Estimated by a model fitted to DFT

At the ML-estimated hybrid DFT (HSE06) level, Cd on Al's site next to interstitial Li in alpha-Al2O3 in R-3c shows an E_bind for (Cd_{Al}–Li_{i})^• from Cd_{Al}^× + Li_{i}^• (energy cost of separating the pair) of 0.26 eV.

At the estimated hybrid DFT (HSE06) level, the Ti–Cu complex (Ti_{Hf}–Cu_{i}) in m-hafnia shows an E_bind for (Ti_{Hf}–Cu_{i})^••• from Ti_{Hf}^× + Cu_{i}^••• (energy cost of separating the pair) of 0.52 eV.

According to ML-hybrid DFT (HSE06), B on C's site next to Y on Si's site in 3C-SiC in F-43m has an E_bind for (B_{C}–Y_{Si})^• from B_{C}^• + Y_{Si}^× (energy cost of separating the pair) of 1.78 eV.

According to ML-estimated hybrid DFT (HSE06), Sb on Zr's site next to interstitial H in monoclinic ZrO2 in P21/c (remark: shallow levels aren't counted) has a charge-state transition level (2-/0) referenced to the VBM of 4.23 eV.

At the estimated hybrid DFT (HSE06) level, the Ca–Cu complex (Ca_{Ga}–Cu_{Ga}) in monoclinic gallium(III) oxide (remark: shallow levels aren't counted) shows a charge-state transition level (3-/2-) referenced to the VBM of 3.32 eV.